Values estimated by a neural network for materials that may not exist

Ba2SrMgSi2O8 (P-3m1), (11-20) surface by ML-DFT-r2SCAN => surface energy 1.02 J/m²
S2InO2N (Cmc21), Cr on In's site by ML-DFT-HSE06 (remark: further charges may be stable) => transition level above valence band (+1/0) 0.55 eV
CaSe(100) [Fm-3m]/LaCu2(0001) [P6/mmm] junction by ML-r2SCAN+rVV10 (remark: this method failed a lab check) => work of separation 1.07 J/m²
Ba5Co4MnO14 (P21) by ML-r2SCAN+U => hole mass 15.4 m_e
C11H18Cl3N2NbO2 (P1, no. 1) by ML-r2SCAN+rVV10 => formation energy -0.41 eV per atom
GeYZn2 (P63/mmc, no. 194) by ML-DFT-r2SCAN => plasma frequency 3.94 eV
Ba4O13Sc6 (I-43m, no. 217), temperature: 300 by ML-DFT-r2SCAN => mean lattice thermal conductivity with one isotope of each element at 300 K by the Boltzmann equation in r2SCAN 1.96 W/(m K)
C26H40FeN2O2 (P-6m2) by ML-DFT-r2SCAN => static dielectric constant 3.76
Ni/BP(110) interface by ML-DFT-r2SCAN => interface energy 1.25 J/m²
InSe(0001) [R3m]/GeSb2Te4(0001) [R-3m] junction by ML-r2SCAN+rVV10 (remark: this method failed a lab check) => work of separation 0.24 J/m²
CrF6InZn (P-31c, no. 163) by ML-r2SCAN+U => mean electron effective mass 4.5 electron masses
stack with a mixed oxide of indium (50%) and yttrium (50%) between amorphous SiO2 and amorphous HfO2 by ML-DFT-r2SCAN (remark: a learned potential made the glass; this method failed a lab check; the HfO2 is largely crystalline) => threshold shift -0.263 V
AlCdMgNaS4 (I-4, no. 82) by ML-PBE0 => predicted band gap 4.39 eV
TaNi2Ga/4H-SiC(0001) interface by ML-r2SCAN with HSE06 band edges (remark: this method failed a lab check) => electron barrier 0.97 eV
BaSb on amorphous Al2O3 by ML-DFT-r2SCAN (remark: a learned potential made the glass; this method failed a lab check) => effective work function 3.40 eV
VZn3/GaP(001) interface by ML-r2SCAN with HSE06 band edges (remark: this method failed a lab check) => electron barrier 1.21 eV
GeSe2Sr (C2/c, no. 15), neutral Sr monovacancy, Sr-rich by ML-DFT-r2SCAN => formation energy 5.94 eV
Be2LaN2 (P4/mbm, no. 127), neutral N monovacancy, N-rich by ML-DFT-r2SCAN => formation energy 4.18 eV
melt-quenched amorphous Sr29.9Y16.1O54 by ML-r2SCAN+rVV10 (remark: a learned potential made the glass) => density 4.59 g/cm³
BaTeSe2 (P-421m) by ML-r2SCAN+rVV10 => hole mass 1.33 m_e
Rh(111)/NbC(001) interface by ML-r2SCAN+rVV10 (remark: this method failed a lab check) => work of separation 3.66 J/m²
Hf2Nb2Ru (I4/mmm, no. 139) by ML-DFT-r2SCAN => predicted band gap 0.00 eV
GaIn3Sb4 (P-43m, no. 215) by ML-r2SCAN+rVV10 => mean electron effective mass 0.050 electron masses
HfN4W2 (Pbcn, no. 60) by ML-DFT-r2SCAN (remark: without LO-TO splitting) => highest zone-center phonon frequency 803 cm⁻¹
BaxSr1−xTiO3 (x = 0.5)/PbZrxTi1−xO3 (x = 0.5) interface, strained to SrTiO3 (001) by an ML model of a dielectric-dependent hybrid with spin–orbit coupling (remark: this method failed a lab check) => electron barrier from the first layer into the second 0.53 eV
C12FeSc2V11 (Pm, no. 6) by ML-DFT-r2SCAN => bulk modulus 255 GPa
Zr3Ir/GaN(10-10) interface by ML-r2SCAN with HSE06 band edges (remark: this method failed a lab check) => electron barrier 0.78 eV
P in Rh at 450 K by ML-DFT-r2SCAN => free energy of segregation to grain boundaries -1.51 eV
Cu2O14Sr9Zn4 (C2/m, no. 12), Zn-site Al by ML-r2SCAN with HSE06 band edges (remark: further charges may be stable) => transition level above valence band (+1/0) 3.41 eV
BaGeO6Te (P-6c2, no. 188), Te-site Bi by ML-r2SCAN with HSE06 band edges (remark: further charges may be stable) => transition level above valence band (0/-1) 1.90 eV
Pd2TaGa (I4/m) by ML-r2SCAN, from the Fermi surface => mean plasma frequency 3.34 eV
amorphous Si48S45Se7 by ML-r2SCAN+rVV10 (remark: a learned potential made the glass) => density 2.19 g/cm³